Surrogate-model predictions

{"compound": "film of IrO2(100) (P42/mnm) on SrCN2(01-12) (R-3m)", "method": "surrogate r²SCAN+rVV10", "remark": "this method failed a lab check: work of separation", "work per unit area to separate the interface into two free surfaces [J/m2]": 1.26}
{"compound": "I4/mmm TiAl3(001) on P-3m1 Rb2PtC2(10-10)", "method": "surrogate r²SCAN+rVV10", "remark": "this method failed a lab check: work of separation", "work per unit area to separate the interface into two free surfaces [J/m2]": 0.52}
{"compound": "film of VRh3(110) (Pm-3m) on LaMg2(110) (Fd-3m)", "method": "surrogate r²SCAN+rVV10", "work per unit area to separate the interface into two free surfaces [J/m2]": 3.97}
{"compound": "film of LiTl(100) (Pm-3m) on BiOBr(001) (P4/nmm)", "method": "surrogate r²SCAN+rVV10", "remark": "this method failed a lab check: work of separation", "work per unit area to separate the interface into two free surfaces [J/m2]": 0.74}
{"compound": "film of Tl(10-10) (P63/mmc) on TiSi2(001) (Cmcm)", "method": "surrogate r²SCAN+rVV10", "work per unit area to separate the interface into two free surfaces [J/m2]": 1.06}
{"compound": "film of HfSi2(010) (Cmcm) on MoP2(010) (Cmc21)", "method": "surrogate r²SCAN+rVV10", "work per unit area to separate the interface into two free surfaces [J/m2]": 2.72}
{"compound": "film of Ni(100) (Fm-3m) on TaN(11-20) (P-6m2)", "method": "surrogate r²SCAN+rVV10", "work per unit area to separate the interface into two free surfaces [J/m2]": 4.06}
{"compound": "Ni(001) on Ta2B(101) (CuAl2 structure)", "method": "surrogate r²SCAN+rVV10", "remark": "this method has passed no lab check, and failed one on pairs that react", "reversible work per unit area to separate the interface into two free surfaces [J/m2]": 4.96}
{"compound": "film of Ca4P2O(001) (I4/mmm) on ZnTe(100) (F-43m)", "method": "surrogate r²SCAN+rVV10", "work per unit area to separate the interface into two free surfaces [J/m2]": 0.94}
{"compound": "film of SrTl(111) (Pm-3m) on AlGa3N4(010) (Cm) [wurtzite (11-20)]", "method": "surrogate r²SCAN+rVV10", "remark": "this method failed a lab check: work of separation", "work per unit area to separate the interface into two free surfaces [J/m2]": 1.34}
{"compound": "film of Ta5Ge3(110) (I4/mcm) on CaTi2O4(001) (Cmcm)", "method": "surrogate r²SCAN+rVV10", "work per unit area to separate the interface into two free surfaces [J/m2]": 2.72}
{"compound": "film of PrPt2(111) (Fd-3m) on RuB2(001) (Pmmn)", "method": "surrogate r²SCAN+rVV10", "work per unit area to separate the interface into two free surfaces [J/m2]": 4.01}
{"compound": "film of Ho(0001) (P63/mmc) on HoTe(100) (Fm-3m)", "method": "surrogate r²SCAN+rVV10", "work per unit area to separate the interface into two free surfaces [J/m2]": 1.47}
{"compound": "film of AlTi4N3(0001) (P63/mmc) on BaPd(111) (Cmcm)", "method": "surrogate r²SCAN+rVV10", "work per unit area to separate the interface into two free surfaces [J/m2]": 2.6}
{"compound": "film of HfH2(101) (I4/mmm) on Y2C3(110) (I-43d)", "method": "surrogate r²SCAN+rVV10", "work per unit area to separate the interface into two free surfaces [J/m2]": 1.72}
{"compound": "film of ZrW2(111) (Fd-3m) on Hf2Si(001) (I4/mcm)", "method": "surrogate r²SCAN+rVV10", "work per unit area to separate the interface into two free surfaces [J/m2]": 4.94}
{"compound": "film of BaSb2O6(10-11) (P-31m) on Sr3BiN(110) (Pm-3m)", "method": "surrogate r²SCAN+rVV10", "work per unit area to separate the interface into two free surfaces [J/m2]": 1.1}
{"compound": "La(111) on RuB2(210) (ruthenium diboride structure)", "method": "surrogate r²SCAN+rVV10", "remark": "this method has passed no lab check, and failed one on pairs that react", "reversible work per unit area to separate the interface into two free surfaces [J/m2]": 3.03}
{"compound": "interface between V(110) and Sr-ended SrSnO3(010)", "method": "surrogate r²SCAN+rVV10", "remark": "this method failed a lab check: a work of adhesion's change between two substrates", "reversible work per unit area to separate the interface into two free surfaces [J/m2]": 1.56}
{"compound": "film of HfSi2(001) (Cmcm) on TiSi2(010) (Cmcm)", "method": "surrogate r²SCAN+rVV10", "work per unit area to separate the interface into two free surfaces [J/m2]": 3.16}
{"compound": "film of VH2(110) (Fm-3m) on Hf(0001) (P63/mmc)", "method": "surrogate r²SCAN+rVV10", "work per unit area to separate the interface into two free surfaces [J/m2]": 3.55}
{"compound": "film of CuAu(101) (P4/mmm) on TaN(11-20) (P-62m)", "method": "surrogate r²SCAN+rVV10", "work per unit area to separate the interface into two free surfaces [J/m2]": 1.93}
{"compound": "Rh(001) on Nb2C(01−11) (anti-CdI2 structure)", "method": "surrogate r²SCAN+rVV10", "remark": "this method has passed no lab check, and failed one on pairs that react", "reversible work per unit area to separate the interface into two free surfaces [J/m2]": 4.9}
{"compound": "film of MoP(10-10) (P-6m2) on Nb(100) (Im-3m)", "method": "surrogate r²SCAN+rVV10", "work per unit area to separate the interface into two free surfaces [J/m2]": 4.72}